These calculated values have been blurred a little, so none is exact

compound & case & theory & binding energy (attraction positive) for B_N(0) + Be_B(0) → B_N–Be_B(0) [eV] \\
\hline
bulk hexagonal BN & single B atom replacing N immediately neighbouring substitutional Be on the B site & approximate HSE06 & 2.11 \\